Formula & Theory & Hole barrier from LiF into Si$_3$N$_4$ [eV] \\
\hline
rock-salt LiF(100)/trigonal Si$_3$N$_4$(10$\bar{1}$0) heterojunction & ML-r2SCAN+rVV10 with HSE06 band edges & -4.30 \\